Surrogate-model predictions

surrogate r²SCAN+rVV10 run on Zr-terminated ZrB2(0001) (aluminium diboride type)–Rh(111) interface (remark: this method has passed no lab check, and failed one on pairs that react) finished: interfacial cleavage energy = 5.75 J/m2
surrogate r²SCAN+rVV10 run on tetragonal Ti5Te4(110) on an anti-ThCr2Si2-type Gd2BiO2(101) substrate finished: work of separation (WoS) = 1.39 J/m2
surrogate r²SCAN+rVV10 run on MgF2(100) (rutile type)–Au(001) interface (remark: this method failed a lab check: a work of adhesion's change between two substrates) finished: interfacial cleavage energy = 0.36 J/m2
surrogate r²SCAN+rVV10 run on half-Heusler YNiSb(110) on a ferroelectric orthorhombic ZrO2(110) substrate finished: work of separation (WoS) = 1.78 J/m2